Surrogate-model predictions.

film of amorphous Ti0.9Mg0.1O1.9 on 4H-SiC by ML-r²SCAN with hybrid band edges (remark: a learned potential made the glass; this method failed a lab check) → ΔE_c (barrier for electrons) -0.39 eV